# Output of a DFT surrogate for known or invented materials (not simulated directly)

Compound; Space group; Case; Functional; Remark; Result
bismuth diselenide (100) (C2/m)/antimony triiodide (0001) (R-3); -; -; ML-r²SCAN+rVV10 with HSE06 band edges; -; band offset VBM(BiSe2) − VBM(SbI3) 0.82 eV
Ge3TiO8; P21/c; -; ML-r²SCAN; -; ε∞ (r2SCAN) 4.79
glassy Ga5Se95; -; -; ML-r²SCAN+rVV10; a learned potential made the glass; volumetric mass density 4.24 g/cm³
ErMg(110) (Pm-3m)/tin(IV) fluoride (001) (I4/mmm) contact; -; -; ML-r²SCAN+rVV10 with HSE06 band edges; "this method failed a lab check; 4f levels left out"; φBn -0.07 eV
Sb2Te(0001) (P-3m1)/calcium oxide (100) (Fm-3m) junction; -; -; ML-r²SCAN+rVV10; this method failed a lab check; W_sep 0.35 J m⁻²
Ga0.625Al0.375Sb/In0.875Ga0.125As0.75Sb0.25, (110) orientation, at the in-plane lattice constant of InAs; -; -; ML-HSE06 + spin-orbit coupling; this method failed a lab check; band offset CBM(In0.875Ga0.125As0.75Sb0.25) − CBM(Al0.375Ga0.625Sb) -1.12 eV
CuAl(001) (C2/m)/CaZn2As2(0001) (P-3m1) contact; -; -; ML-r²SCAN+rVV10 with HSE06 band edges; this method failed a lab check; φBn 0.87 eV
Be2GaSbN4(010) slab; No. 7; -; ML-r²SCAN; -; valence band maximum below the vacuum level 5.73 eV
amorphous Si44Zr39Ni17 oxide; -; -; ML-r²SCAN+rVV10; a learned potential made the glass; tensile modulus 91 GPa
Ag2Au2Sb; No. 127; -; ML-r²SCAN; -; predicted bandgap energy 0.00 eV
TiRh3/silicon(111) Schottky contact; -; -; ML-r²SCAN with HSE06 band edges; this method failed a lab check; φBn 0.62 eV
Ba3Fe3N5; P-1; N migration by the vacancy mechanism, path: the easiest; ML-r²SCAN on a learned potential's paths; -; diffusion energy barrier 1.51 eV
Ga2GeSe; No. 115; S-on-Se substitution, Δμ at the growth limit of lowest defect ΔHf; ML-r²SCAN+rVV10 with HSE06 band edges; further charges may be stable; ΔHf (EF = E_VBM + Eg/2) 0.15 eV
amorphous Al61Lu30Ti9 oxide; -; -; ML-r²SCAN+rVV10; a learned potential made the glass; volumetric mass density 5.36 g/cm³
indium arsenide covered by P0.8Ta0.2O2.5; -; -; ML-r²SCAN with hybrid band edges; "a learned potential made the glass; this method failed a lab check"; electron tunneling barrier 4.19 eV
lead(111)/yttrium orthovanadate (100) interface; -; -; ML-r²SCAN+rVV10; this method failed a lab check; W_sep 0.40 J m⁻²
Ca3Cu2O5(114) slab; No. 71; from the bulk band edges; ML-HSE06; -; valence band maximum below the vacuum level 5.22 eV
BaBiIO6; No. 149; -; ML-r²SCAN; -; compression modulus 74 GPa
RbV3ReClO11; No. 4; -; ML-r²SCAN+rVV10; -; predicted bandgap energy 2.43 eV
CaMgB14; Imma; interstitial H; ML-DD-RSH-CAM; further charges may be stable; (+1/0) defect level above the top of the valence band 1.76 eV
Mg3Al2HgMoO10; P-31m; -; ML-r²SCANh; -; optical permittivity ε_opt 3.86
glassy Hf34B66; -; -; ML-r²SCAN; a learned potential made the glass; volumetric mass density 10.24 g/cm³
Ti8V8Cu3Ir; No. 139; -; ML-r²SCAN; -; plasma energy ħω_p 2.55 eV
ZnH20C19O10; P-6m2; -; ML-r²SCAN+rVV10; -; hole effective mass mp* 6.0 m_e